Surrogate-model predictions

| Crystal | Symmetry | Case | Method | E$_b$ (> 0 is attractive) for P$_{Hf}^{3-}$ + V$_{O}^{0}$ ⇌ (P$_{Hf}$-V$_{O}$)$^{3-}$ [eV] |
|---|---|---|---|---|
| HfO2 | Pca21 | P on Hf's site next to a vacancy of O | estimated HSE06 | 1.38 |